| Formula | Symmetry | Method | Remark | Result |
|---|---|---|---|---|
| ML Bi2Te3 in contact with Ti(0001) | - | ML-r2SCAN+rVV10 with HSE06 band edges | this method failed a lab check | electron barrier -0.61 eV |
| amorphous P0.04Te0.14Se0.82 | - | ML-r2SCAN with HSE06's shift | a learned potential made the glass; this method failed a lab check | estimated Tauc gap 1.14 eV |
| ML ZrNCl in contact with ZrSiS | - | ML-r2SCAN+rVV10 | - | unrelaxed work of separation 0.24 J/m² |
| amorphous Si0.57Y0.43O1.78 | - | ML-DFT (r2SCAN) | a learned potential made the glass | estimated gap with tail states 4.68 eV |
| Ni4Cu4Ga(1 1 1) | I4/mmm, no. 139 | ML-DFT (r2SCAN) | - | work function 4.68 eV |
| Tl4CI3 | R-3m, no. 166 | ML-hybrid DFT (HSE06) | - | estimated band gap 1.49 eV |
| Pb3Ru3O10 | I41/amd, no. 141 | ML-hybrid DFT (HSE06) | - | estimated band gap 0.00 eV |
| amorphous Ga0.1As0.16Te0.06Se0.68 | - | ML-r2SCAN+D3 | a learned potential made the glass | estimated gap without tail states 1.36 eV |